Q: What does ML-r2SCAN+rVV10 give for CdPdHf2O7 [Cmcm]?
A: The hole effective mass is 2.08 m₀.

Task: estimate the ML-r2SCAN+rVV10 result for Ti₂CN₄ [Pnma].
Answer: hole effective mass 0.95 m₀

Task: estimate the ML-DFT (r2SCAN) result for Ce₂CoAg₄Pb₂Se₈ [P2/c].
Answer: hole effective mass 1.25 m₀

Q: What does ML-r2SCAN+rVV10 give for Na₂CoCrSe₄ [Fddd]?
A: The hole effective mass is 1.81 m₀.

Task: estimate the ML-r2SCAN+rVV10 result for Sr11Al14PbSe33 [P4/nbm].
Answer: hole effective mass 2.71 m₀

Task: estimate the ML-r2SCAN+rVV10 result for C₁₅H₁₇ClN₂ [P-1].
Answer: hole effective mass 8.9 m₀

Q: What does ML-DFT (r2SCAN) give for Sc₃GaF₆ [Fmmm]?
A: The hole effective mass is 1.31 m₀.

Task: estimate the ML-r2SCAN+U result for IVO4 [C2/m].
Answer: hole effective mass 2.23 m₀

Task: estimate the ML-r2SCAN+U result for CoP₄O₁₂ [P2₁].
Answer: hole effective mass 9.7 m₀

Task: estimate the ML-r2SCAN+rVV10 result for TlCu₃ZrSe₄ [P-43m].
Answer: hole effective mass 1.18 m₀

Task: estimate the ML-r2SCAN+U result for V(SeO3)2 [P21/c].
Answer: hole effective mass 4.4 m₀

Task: estimate the ML-r2SCAN+rVV10 result for Cs₂NaInCl₄ [P-31m].
Answer: hole effective mass 3.19 m₀

Q: What does ML-r2SCAN+rVV10 give for Cs₂NiHfO₄ [C2/c]?
A: The hole effective mass is 10.1 m₀.

Q: What does ML-DFT (r2SCAN) give for CaAlCrO₄ [P2₁/m]?
A: The hole effective mass is 5.7 m₀.

Q: What does ML-DFT (r2SCAN) give for Ta₆V₃O₁₁ [P-3m1]?
A: The hole effective mass is 2.88 m₀.

Q: What does ML-DFT (r2SCAN) give for YZrNbO₆ [Pban]?
A: The hole effective mass is 2.53 m₀.

Task: estimate the ML-DFT (r2SCAN) result for Ba₂SrTa₂NbF₁₈ [C2/m].
Answer: hole effective mass 39 m₀

Q: What does ML-DFT (r2SCAN) give for Na₃GeTe₃ [P2₁/c]?
A: The hole effective mass is 1.25 m₀.

Task: estimate the ML-HSE06 with spin-orbit coupling where it matters, averaged at 300 K, over all directions result for Ag₂Ga₂S₃Se [C2].
Answer: average hole effective mass (HSE06) 0.86 m₀

Task: estimate the ML-r2SCAN+U result for SrGdFeO4 [I4mm].
Answer: hole effective mass 1.10 m₀

Q: What does ML-r2SCAN+rVV10 give for YbYCl₆ [C2]?
A: The hole effective mass is 4.1 m₀.

Q: What does ML-r2SCAN+rVV10 give for Cs4CdBi2 [C2221]?
A: The hole effective mass is 1.87 m₀.

Q: What does ML-DFT (r2SCAN) give for CuZn₂(VO₄)₂ [P-1]?
A: The hole effective mass is 7.7 m₀.

Q: What does ML-r2SCAN+rVV10 give for C12H30IN6NaO6 [R-3]?
A: The hole effective mass is 17.8 m₀.

Task: estimate the ML-r2SCAN+U result for K₃TaB₂Mo₂O₁₁ [P2₁/c].
Answer: hole effective mass 5.6 m₀

Task: estimate the ML-r2SCAN+rVV10 result for HgCd₂S₃ [Cc].
Answer: hole effective mass 0.92 m₀

Task: estimate the ML-DFT (r2SCAN) result for La₄Al₂O₉ [P1].
Answer: hole effective mass 9.5 m₀

Q: What does ML-r2SCAN+U give for HfV₂O₆ [C2/m]?
A: The hole effective mass is 6.7 m₀.

Q: What does ML-r2SCAN+rVV10 give for Sr8RhAs3Br4 [R-3m]?
A: The hole effective mass is 4.7 m₀.

Task: estimate the ML-r2SCAN+rVV10 result for B₂₈H₁₆Cu₂FeN₁₂ [P-1].
Answer: hole effective mass 10.3 m₀

Task: estimate the ML-HSE06 with spin-orbit coupling where it matters, averaged at 300 K, over all directions result for Al2Se2ICl [Cm] (carriers: holes).
Answer: average hole effective mass (HSE06) 0.86 m₀

Q: What does ML-DFT (r2SCAN) give for BaSr₂Si₃O₉ [P-1]?
A: The hole effective mass is 8.7 m₀.